# Neural-network predictions (not simulated directly)

formula  theory  remark  elastic modulus (E) [GPa]
melt-quenched amorphous AlMgOxNy (Al:Mg = 54:46, O:N = 64:36)  ML-r2SCAN+rVV10  a learned potential made the glass  154
melt-quenched amorphous Co₁₈O₇Si₇₅ (2.511 g/cm3)  ML-r2SCAN+rVV10  a learned potential made the glass  137